Surrogate-model predictions

## Fd-3m YRh2(111) on Pm-3m MgAu(110)
ML-r2SCAN+rVV10 results
work of separation: 2.6 J/m²

## VFeSb(110) [F-43m] on Ag3PO4(110) [P-43n]
ML-r2SCAN+rVV10 results
work of separation: 2.01 J/m²

## Cd(0001) on PbWO4(101) (scheelite structure)
ML-r2SCAN+rVV10 results
remark: this method failed a lab check: a work of adhesion's change between two substrates
work of separation: 0.43 J/m²

## HoAs(100) [Fm-3m] on Ta2Si(101) [I4/mcm]
ML-r2SCAN+rVV10 results
work of separation: 2.14 J/m²

## V2C(110) [Pbcn] on RuAl(110) [Pm-3m]
ML-r2SCAN+rVV10 results
work of separation: 4.85 J/m²

## CaI2(0001) [P-3m1] on CdCl2(0001) [R-3m]
ML-r2SCAN+rVV10 results
work of separation: 0.15 J/m²

## FePt(001) [P4/mmm] on TaNi2(112) [I4/mmm]
ML-r2SCAN+rVV10 results
work of separation: 5.03 J/m²

## Ti3Al(0001) [P6_3/mmc] on Pt(100) [Fm-3m]
ML-r2SCAN+rVV10 results
work of separation: 6.22 J/m²

## Si3N4(10-10) [P31c] on Pb2O3(100) [P2_1/c]
ML-r2SCAN+rVV10 results
work of separation: 2.24 J/m²

## P63/mmc RhTe(10-11) on P-6m2 TaN(10-10)
ML-r2SCAN+rVV10 results
work of separation: 1.25 J/m²

## Fdd2 Y3Ge5(001) on Pm-3m Pd3Sn(100)
ML-r2SCAN+rVV10 results
work of separation: 3.99 J/m²

## P-6m2 MoC(10-11) on I4/mcm BaTe2(100)
ML-r2SCAN+rVV10 results
remark: this method failed a lab check: work of separation
work of separation: 1.57 J/m²

## ThRh3(100) [Pm-3m] on MnPt(001) [P4/mmm]
ML-r2SCAN+rVV10 results
work of separation: 5.98 J/m²

## TiAl3(101) [I4/mmm] on InBi(001) [P4/nmm]
ML-r2SCAN+rVV10 results
work of separation: 1.64 J/m²

## Tl(0001) [P6_3/mmc] on LaCuOSe(101) [P4/nmm]
ML-r2SCAN+rVV10 results
remark: this method failed a lab check: work of separation
work of separation: 0.68 J/m²

## TiSb2(101) [I4/mcm] on SrZnO2(101) [Pnma]
ML-r2SCAN+rVV10 results
remark: this method failed a lab check: work of separation
work of separation: 1.07 J/m²

## I4/mmm TiGa3(001) on Fm-3m VN(100)
ML-r2SCAN+rVV10 results
work of separation: 2.07 J/m²

## HfMo2(100) [Fd-3m] on CaTiO3(001) [Pnma]
ML-r2SCAN+rVV10 results
remark: this method failed a lab check: work of separation
work of separation: 2.43 J/m²

## AuSn4(010) [Ccce] on TmNiSb(100) [F-43m]
ML-r2SCAN+rVV10 results
remark: this method failed a lab check: work of separation
work of separation: 1.94 J/m²

## InBi(001) [P4/nmm] on PbS(100) [Fm-3m]
ML-r2SCAN+rVV10 results
remark: this method failed a lab check: work of separation
work of separation: 0.35 J/m²

## HfS2(0001) [P-3m1] on Te4O9(0001) [R-3]
ML-r2SCAN+rVV10 results
work of separation: 0.28 J/m²

## Fddd TiSi2(111) on C2/m Al2O3(100)
ML-r2SCAN+rVV10 results
remark: this method failed a lab check: work of separation
work of separation: 0.33 J/m²

## Fm-3m Rh(100) on R-3c LaCuO3(11-20)
ML-r2SCAN+rVV10 results
work of separation: 2.91 J/m²

## Fm-3m Rh(111) on P42/mnm IrO2(101)
ML-r2SCAN+rVV10 results
work of separation: 3.19 J/m²

## Cmcm Y3Ge4(001) on I4/mcm Co2B(101)
ML-r2SCAN+rVV10 results
work of separation: 3.21 J/m²

## Mo5Si3(110) [I4/mcm] on ZnV2O6(10-1) [C2/m]
ML-r2SCAN+rVV10 results
remark: this method failed a lab check: work of separation
work of separation: 2.04 J/m²

## RbAgO(101) [I4/mmm] on SrSb2O6(10-11) [P-31m]
ML-r2SCAN+rVV10 results
work of separation: 0.75 J/m²

## Ni(001) in contact with anti-anatase-type Mo2N(101)
ML-r2SCAN+rVV10 results
remark: this method has passed no lab check, and failed one on pairs that react
work of separation: 4.05 J/m²

## TaP(103) [I4_1md] on Ti2N(111) [P4_2/mnm]
ML-r2SCAN+rVV10 results
work of separation: 3.65 J/m²

## Pd2B(010) [Pnnm] on Cu3Al(100) [Pmmn]
ML-r2SCAN+rVV10 results
work of separation: 2.63 J/m²

## Zr2Si(101) [I4/mcm] on GaP(100) [F-43m]
ML-r2SCAN+rVV10 results
remark: this method failed a lab check: work of separation
work of separation: 3.06 J/m²

## Zr5Te4(100) [I4/m] on Sc3InN(110) [Pm-3m]
ML-r2SCAN+rVV10 results
work of separation: 1.02 J/m²